formula	symmetry	method	predicted energy gap [eV]
Ag₂Al₂STe₃	C2, no. 5	ML-DD-RSH-CAM with spin-orbit coupling	2.39
CaINaSe	R3m, no. 160	ML-HSE06	3.77
MnO₈PdW₂	R3̄m, no. 166	ML-HSE06	2.17
Au₂Ca₅Ir₂RuY₈	C2/m, no. 12	ML-HSE06	0.00
B₆Ba₃Ca₃O₁₈Tl₂	R3̄, no. 148	ML-HSE06	3.70
BaNi₂O₉Pt₃	Fmmm, no. 69	ML-G0W0 with spin-orbit coupling	2.06
As₂BeCaMn	P3m1, no. 156	ML-HSE06	1.29
Y2HfS5	Pnma	ML-DD-r2SCANH with spin-orbit coupling	2.25